Estimates, from a fitted model

For each compound: ML-estimated band gap [eV]; ML-estimated shear modulus [gigapascals]; ML-estimated Debye characteristic temperature [K]; ML-estimated melting temperature [kelvins]
RbGdGeS4 = 3.37 14.7 213 1302
La4Se6Si3O6 = 3.04 30.0 270 1497
Y2Zn2SiO7 = 5.12 60 494 1898
CdAg2(GeS3)2 = 2.35 17.0 221 1003
Li0.5Rb0.5YbO2 = 4.32 49.5 359 2012
Ge0.96Sn0.04S = 1.55 21.1 266 848
Pnma Dy0.46Ho0.54MnO3 = 1.27 74 443 2067
K0.15Tl1.85PEu2S6 = 1.69 14.9 180 1081